## SnF₃(110) covered by SrCl₂(110)
ML-r²SCAN+rVV10 with HSE06 band edges results
valence band offset ΔE_v (positive if lower in SnF₃): -0.3 eV

## SiO₂(100) (I4̄2d) covered by BaTe(100)
ML-r²SCAN+rVV10 with HSE06 band edges results
valence band offset ΔE_v (positive if lower in SiO₂): 3.9 eV

## In₂O₃(110) covered by InP(110)
ML-r²SCAN+rVV10 with HSE06 band edges results
valence band offset ΔE_v (positive if lower in In₂O₃): 2.1 eV

## R-3c Al2O3(11-23) on P213 RuSi(100)
ML-r²SCAN+rVV10 with HSE06 band edges results
valence band offset ΔE_v (positive if lower in RuSi): -3.7 eV

## CuBS₂(103) covered by Si(110)
ML-r²SCAN+rVV10 with HSE06 band edges results
valence band offset ΔE_v (positive if lower in CuBS₂): 0.7 eV

## I-42d CuInSe2(110) on P63mc CdS(10-10)
ML-r²SCAN+rVV10 with HSE06 band edges results
valence band offset ΔE_v (positive if lower in CdS): 1.2 eV

## Immm Na2PtO2(001) on Fm-3m ZrO2(110)
ML-r²SCAN+rVV10 with HSE06 band edges results
valence band offset ΔE_v (positive if lower in ZrO₂): 1.5 eV

## BiSe₂(100) covered by t-ZrO₂(100)
ML-r²SCAN+rVV10 with HSE06 band edges results
valence band offset ΔE_v (positive if lower in BiSe₂): -2.6 eV

## SmSI(0001) covered by LaOF(001)
ML-r²SCAN+rVV10 with HSE06 band edges results
remark: 4f levels left out
valence band offset ΔE_v (positive if lower in SmSI): -0.2 eV

## MoSe₂(0001) covered by hexagonal GaN(0001)A
ML-r²SCAN+rVV10 with HSE06 band edges results
valence band offset ΔE_v (positive if lower in MoSe₂): -1.8 eV

## CuInSe₂(110) covered by CaPdF₆(112̄0)
ML-r²SCAN+rVV10 with HSE06 band edges results
valence band offset ΔE_v (positive if lower in CuInSe₂): -3.3 eV

## InSe(0001) (P6̄m2) covered by Li₃Sb(110)
ML-r²SCAN+rVV10 with HSE06 band edges results
valence band offset ΔE_v (positive if lower in InSe): 1.3 eV